Output of a DFT surrogate.

Compound, Symmetry, Theory, Result
monoclinic Zn₃Cd₃Hg₂Se₈, Cm, "ML-r²SCAN, quasi-harmonic to first order", αV/3 at 300 K (r2SCAN) 6 ×10⁻⁶ K⁻¹
orthorhombic YBi₂WO₈, Cmmm, "ML-r²SCAN, quasi-harmonic to first order", αV/3 at 300 K (r2SCAN) 7 ×10⁻⁶ K⁻¹
monoclinic LaPN₂, C2/c, ML-r2SCAN, orientation-averaged linear expansion coefficient α(300 K) 8 ×10⁻⁶ K⁻¹
cubic NaLi₁₁As₄, Pm-3m, "ML-r²SCAN+rVV10, quasi-harmonic to first order", αV/3 at 300 K (r2SCAN) 32 ×10⁻⁶ K⁻¹
trigonal Be₁₅Al₄O₂₁, P31m, ML-r2SCAN, orientation-averaged linear expansion coefficient α(300 K) 5 ×10⁻⁶ K⁻¹
orthorhombic Ba₃AlAs₃, Pnma, "ML-r²SCAN, quasi-harmonic to first order", αV/3 at 300 K (r2SCAN) 15 ×10⁻⁶ K⁻¹
orthorhombic Hf₇Al₄Ge₂₄, Cmcm, ML-r2SCAN, orientation-averaged linear expansion coefficient α(300 K) 11 ×10⁻⁶ K⁻¹
triclinic Sr₄Zn₂Ru₂Se₂O₁₅, P-1, ML-r2SCAN, orientation-averaged linear expansion coefficient α(300 K) 10 ×10⁻⁶ K⁻¹
tetragonal Zr₅Si₃, I4/mcm, ML-r2SCAN, orientation-averaged linear expansion coefficient α(300 K) 7 ×10⁻⁶ K⁻¹
tetragonal DyIrGe₂, I4₁/amd, "ML-r²SCAN, quasi-harmonic to first order", αV/3 at 300 K (r2SCAN) 9 ×10⁻⁶ K⁻¹
tetragonal Ca₃La₂₀Y₂Mg₁₅Zr₁₀, P4/mmm, ML-r2SCAN, orientation-averaged linear expansion coefficient α(300 K) 12 ×10⁻⁶ K⁻¹
Nd7Co6Al7, P-6m2, ML-r2SCAN, orientation-averaged linear expansion coefficient α(300 K) 13 ×10⁻⁶ K⁻¹
monoclinic LiBe₃BO₅, P2₁, "ML-r²SCAN, quasi-harmonic to first order", αV/3 at 300 K (r2SCAN) 6 ×10⁻⁶ K⁻¹
cubic Ba₆ZrTi₂Pb₄O₁₈, Fm-3m, ML-r2SCAN, orientation-averaged linear expansion coefficient α(300 K) 11 ×10⁻⁶ K⁻¹
tetragonal Nd₈Sn₈Pt₇Au, P-42m, "ML-r²SCAN, quasi-harmonic to first order", αV/3 at 300 K (r2SCAN) 11 ×10⁻⁶ K⁻¹
cubic ZrNbVIr, F-43m, "ML-r²SCAN, quasi-harmonic to first order", αV/3 at 300 K (r2SCAN) 7 ×10⁻⁶ K⁻¹